Estimates, from a fitted model

Columns: ML-estimated thermal conductivity [W/(m K)]; ML-estimated bulk modulus K [GPa]
ZnNd2PtO6, 2.64 178
Mg2Ge0.12Si0.88, 4.52 55
Cu0.75Ni0.25C2NCl3, 1.42 13.0
intermetallic AlPdFe2, 32.8 152
Yb1.69Sc0.31Si2O7, 3.99 153
zinc molybdenum tungsten oxide (ZnMo0.31W0.69O4), 2.25 130
Ca0.9979Mg0.984Mn0.003Zn0.0101Fe0.005C2O6, 5.6 98
Bi2K3I6Cl3 (P-3m1, No. 164), 0.281 14.0
GeS3, 3.42 13.8
rhodium boride (RhB3), 30.6 250
SrNbSe2O, 1.06 74
AgDyPd6O8, 3.86 182
KSmW2O8, 2.64 104
LiZn4H18SClO16, 1.16 34.1
Ca2Zn1.2Mn1.8Si3PbO12, 1.57 103
CBr, 2.70 12.1
nickel zirconium arsenide (Ni0.1Zr0.9As), 5.9 125
zirconium lead selenide (Zr3Pb4Se10) (Fmmm, No. 69), 0.69 37.2
As2Se2S (R-3m, No. 166), 1.30 34.7
barium yttrium aluminum selenide (Ba2YAlSe5), 0.78 43.2
AlS (aluminum monosulfide), 11.6 31.9
K3Ag9Sb4S16, 0.399 30.2
CaSrSi2O6, 2.85 95
indium germanide (InGe7), 17.3 67
MgGeP2 (magnesium germanium phosphide), 21.5 71
samarium niobium oxide (Sm3NbO7), 0.97 131
C3H9ISi, 2.62 7.4
calcium strontium telluride (Ca0.9Sr0.1Te), 3.50 40.9
RbSbO2, 1.55 26.0
CeSbS2O, 0.91 68
Na2YLuF8 (I41/a), 3.59 75
GaSiS3 (R-3, No. 148), 2.87 37.0